Surrogate-model predictions

estimated r2SCAN run on hafnon, HfSiO4, +3 state of the interstitial Lu atom finished: energy barrier for diffusion (excluding formation) = 1.33 eV
ML-predicted r2SCAN run on La2O3 (P-3m1), Pd atom at an interstitial site in the +2 charge state, hexagonal finished: migration barrier = 1.58 eV
ML-predicted HSE06 run on SnO, diffusing Br interstitials in charge state +1, tetragonal finished: migration barrier = 0.82 eV
ML-estimated r2SCAN run on Si2N2O (Cmc21), Sn migration by the interstitial mechanism, orthorhombic, charge 0 finished: migration enthalpy = 0.93 eV
estimated HSE06 run on SiC (P6₃mc), diffusion of interstitial vanadium, 4H, neutral charge state finished: migration barrier = 2.85 eV
ML-estimated r2SCAN run on zinc-blende GaSb, mobile interstitial Ge [0] finished: migration energy = 0.62 eV
estimated r2SCAN run on LaAlO3, W interstitial in the +1 charge state, rhombohedral finished: energy barrier for diffusion (excluding formation) = 1.68 eV
estimated HSE06 run on In2O3, Fe_In–V_In complex [+2], bixbyite finished: migration barrier = 2.57 eV
ML-predicted HSE06 run on ZrO2 (P42/nmc), Ag atom at an interstitial site in the +2 charge state, tetragonal finished: migration barrier = 1.87 eV
ML-predicted HSE06 run on GeO2 (P3121), diffusing Cr interstitials in the 0 charge state, α-quartz finished: migration barrier = 0.98 eV
surrogate r2SCAN run on ZrN, B substituting N and migrating via a N vacancy, rock-salt finished: migration energy = 4.16 eV
estimated r2SCAN run on C54 TiSi2, Sc substituting Si and migrating via a Si vacancy finished: kinetic barrier to long-range diffusion = 1.59 eV
surrogate r2SCAN run on titanium carbide (Fm-3m), carbon-vacancy-assisted migration of carbon-site vanadium, rock-salt finished: migration barrier = 4.44 eV
ML-r2SCAN run on YOF (R-3m), Mn_i^+2, rhombohedral finished: migration energy = 2.04 eV
estimated HSE06 run on ZnO, N substituting O and migrating via a O vacancy in charge state -1, wurtzite finished: migration barrier = 2.84 eV
estimated r2SCAN run on GaAs (F-43m), F_As + V_As complex in the +3 charge state, zinc-blende finished: migration enthalpy = 2.2 eV
ML-HSE06 run on AlAs (F-43m), Ca_Al-V_Al pair with charge -4, zinc-blende finished: migration barrier = 2.14 eV
ML-predicted r2SCAN run on BAs, Mo in interstitial configuration, q = 0, zinc-blende finished: migration enthalpy = 2.56 eV
ML-HSE06 run on YF3 (Pnma), interstitial nitrogen diffusion, orthorhombic, charge +3 finished: kinetic barrier to long-range diffusion = 1.14 eV
ML-HSE06 run on WSe2 (P63/mmc), Ti(i)^+2, bulk 2H finished: migration barrier = 1.51 eV
surrogate r2SCAN run on In0.5Ga0.5As, with In and Ga in alternate (001) planes (the real alloy is mostly random), As-site F with an adjacent As vacancy, q = +3 finished: hopping barrier for long-range diffusion = 2.13 eV
ML-r2SCAN run on C (Fd-3m), interstitial Fe atoms [+1], diamond-cubic finished: long-range migration barrier = 0.98 eV
ML-r2SCAN run on ZnTe (F-43m), Re atom at an interstitial site carrying total charge 0, zinc-blende finished: kinetic barrier to long-range diffusion = 0.97 eV
surrogate HSE06 run on AlN, diffusing Hf interstitials in charge state 0, wurtzite finished: migration barrier = 2.02 eV
surrogate r2SCAN run on silicon, Au(i) with charge -1 finished: activation energy for migration = 0.62 eV
ML-predicted r2SCAN run on Ge (Fd-3m), Ru_int carrying total charge +1, diamond-cubic finished: migration barrier = 0.56 eV
surrogate HSE06 run on TiO2 (P42/mnm), Ta in interstitial configuration with charge +5, rutile finished: migration barrier = 1.4 eV
surrogate r2SCAN run on Cu (Fm-3m), Y migration by the vacancy mechanism, fcc, on Cu's site, paired with a vacancy of Cu finished: migration barrier = 1.03 eV
ML-estimated HSE06 run on LiTaO3 (R3c), Sn in interstitial configuration in the 0 charge state, rhombohedral finished: migration enthalpy = 0.76 eV
ML-estimated HSE06 run on CaF2, interstitial Ge atom [+4], fluorite-type finished: rate-limiting migration barrier = 2.64 eV
ML-estimated r2SCAN run on ZnSe (F-43m), migration of interstitial Br, zinc-blende, charge +1 finished: diffusion barrier = 0.65 eV
ML-r2SCAN run on θ-Al2O3, P_O-V_O pair with charge -1 finished: activation energy for migration = 4.38 eV